formula & theory & remark & Young's modulus E [GPa] \\
\hline
amorphous Hf59Ge16Al13Zr12 oxide & ML-r²SCAN+rVV10 & a learned potential made the glass & 136 \\